RbGdSe2 [R-3m] | ML-r²SCAN+rVV10 | width of the largest phonon bandgap: 1 1/cm